Estimates for ideal, clean interfaces

When the Ti(0001)/Fe₂O₃(0001) interface is calculated with ML-estimated r²SCAN+rVV10 (remark: this method failed a lab check: work of separation), the work of separation is 3.84 J/m².